At the ML-r²SCAN+rVV10 with HSE06 band edges level, the silicon(111)/copper aluminum disulfide (110) interface, lattice match 2 shows a valence band offset E_v(Si) − E_v(CuAlS₂) of 1.27 eV.
At the ML-r²SCAN+rVV10 with HSE06 band edges level, the calcium magnesium nitride (0001)/zinc orthostannate (010) [spinel (110)] interface, lattice match 2 shows a valence band offset E_v(CaMg₂N₂) − E_v(Zn₂SnO₄) of 1.63 eV.
According to ML-r²SCAN+rVV10 with HSE06 band edges, I-42d AgInSe2(101) on I4/mmm BaO2(001) has a valence band offset E_v(AgInSe₂) − E_v(BaO₂) of 0.64 eV.
According to ML-r²SCAN+rVV10 with HSE06 band edges, the hexagonal cadmium selenide (112̄0)/lanthanum oxytelluride (101) interface has a valence band offset E_v(CdSe) − E_v(La₂O₂Te) of -0.98 eV.
At the ML-r²SCAN+rVV10 with HSE06 band edges level, the zinc telluride (110)/palladium disulfide (001) interface shows a valence band offset E_v(ZnTe) − E_v(PdS₂) of -0.06 eV.
At the ML-r²SCAN+rVV10 with HSE06 band edges level, the lithium hydroxide (001)/gallium(III) sulfide (010) interface shows a valence band offset E_v(LiOH) − E_v(Ga₂S₃) of -1.55 eV.
At the ML-r²SCAN+rVV10 with HSE06 band edges level, P63/mmc InSe(0001) on P21/c As2Se3(010) shows a valence band offset E_v(InSe) − E_v(As₂Se₃) of -0.06 eV.
At the ML-r²SCAN+rVV10 with HSE06 band edges level, the germanium(110)/SrZnF₄(112) interface shows a valence band offset E_v(Ge) − E_v(SrZnF₄) of 5.79 eV.
According to ML-r²SCAN+rVV10 with HSE06 band edges, the cubic hafnium oxide (111)/aluminum nitride (112̄0) interface has a valence band offset E_v(HfO₂) − E_v(AlN) of -0.82 eV.
According to ML-r²SCAN+rVV10 with HSE06 band edges, the silicon carbide (110) (F4̄3m)/hafnium triselenide (001) interface has a valence band offset E_v(SiC) − E_v(HfSe₃) of -0.64 eV.
At the ML-r²SCAN+rVV10 with HSE06 band edges level, P63/mmc InGaO3(10-12) on F-43m AlP(110) shows a valence band offset E_v(InGaO₃) − E_v(AlP) of -2.46 eV.
According to ML-r²SCAN+rVV10 with HSE06 band edges, P-3m1 HfSe2(0001) on I41/amd ScVO4(101) has a valence band offset E_v(HfSe₂) − E_v(ScVO₄) of 1.15 eV.